amorphous (Ga2O3)0.361(ZnO)0.408(SnO2)0.231 / ML-r2SCAN+rVV10 (remark: a learned potential made the glass) / gravimetric density: 5.64 g/cc